cubic NaBr(100)/cubic CaS(100) interface by ML-r2SCAN+rVV10 with HSE06 band edges -> valence offset (film less substrate) -1.43 eV
amorphous (TiO₂)₀.₃₇(ZrO₂)₀.₃₅(SiO₂)₀.₂₈ by ML-r2SCAN+rVV10 (remark: a learned potential made the glass) -> density 3.96 g/cm³